A machine-learned model estimated all of the following values to approximate the stated functional; they are not calculations or measurements. Some random noise has been added.

System: an interface between NbGe2 and Si (110) containing In on the Si sublattice (remark: an idealized interface); functional: ML-predicted DFT (r2SCAN); segregation energy (final minus initial energy as the dopant leaves the semiconductor interior for the best interface site): -1.1 eV.
For the association energy (neutral pair from neutral constituents, positive = bound) of Ba on B's site next to interstitial Ag in h-BN (P63/mmc), ML-predicted hybrid DFT (HSE06) yields 5.1 eV.
The ML-predicted DFT (r2SCAN) data give the segregation energy per dopant atom for YGe on Si (100) with the N_Si substitutional defect at the interface (remark: an idealized interface) as -1.9 eV.
The ML-predicted hybrid DFT (HSE06) number for the pair binding energy (neutral defects, positive means attraction) of Ag on a lattice site neighboring Si on a lattice site (Ag_Ge–Si_Ge) in Ge is about 0.1 eV.
For the E_bind for neutral pair from neutral constituents (positive = bound) for the Ag_i-Au_i complex in 2H-WS2, the ML-predicted hybrid DFT (HSE06) value is 0.8 eV.
